Neural-network predictions for materials that may not exist:

[ML-DFT (r2SCAN)] orthorhombic Y30Ta3Fe6Mo2Ir4 [Cmc21, no. 36]: plasma frequency = 1.28 eV
[ML-DFT (r2SCAN)] tetragonal Ba2V3ZnAl4 [P-4m2, no. 115]: plasma frequency = 1.85 eV
[ML-DFT (r2SCAN)] cubic CeFe4Si12 [Im-3, no. 204]: plasma frequency = 1.45 eV
[ML-DFT (r2SCAN)] Mn3FePt6 [Cm]: plasma frequency = 3.01 eV
[ML-r²SCAN, from the Fermi surface] tetragonal YZn3Ga [I4mm, no. 107]: mean plasma frequency = 5.95 eV
[ML-DFT (r2SCAN)] Fe2Co9Pd [P4/mmm]: plasma frequency = 6.15 eV
[ML-DFT (r2SCAN)] tetragonal Nb2VAu [P42/mmc, no. 131]: plasma frequency = 2.45 eV
[ML-DFT (r2SCAN)] orthorhombic Zr2Al6InFe7Ir [Cmmm, no. 65]: plasma frequency = 2.32 eV
[ML-DFT (r2SCAN)] hexagonal Sn2TeS [P63/mmc, no. 194]: plasma frequency = 1.30 eV
[ML-DFT (r2SCAN)] VNiCuZn [P4mm]: plasma frequency = 4.28 eV
[ML-DFT (r2SCAN)] tetragonal CuGaAl6 [P4/mmm, no. 123]: plasma frequency = 9.51 eV
[ML-DFT (r2SCAN)] hexagonal Ti6AgSn [P-6m2, no. 187]: plasma frequency = 1.81 eV